| formula | functional | remark | result |
|---|---|---|---|
| Si38H29Hf18N15 glass (mass density 2.102 g cm⁻³) | ML-r2SCAN+rVV10 | a learned potential made the glass | E 100 GPa |
| 1L-SnS supported on Rh(100) | ML-r2SCAN+rVV10 | - | unrelaxed W_sep 3.02 J/m² |